Estimated by a model fitted to DFT

CdTe (#216), interstitial Ti (Ti_i) diffusion, zinc-blende, q = +4 by surrogate r2SCAN => migration barrier 1.26 eV
TiN (#225), diffusion of N-site Mo via N vacancies, rock-salt by ML-r2SCAN => migration barrier 3.79 eV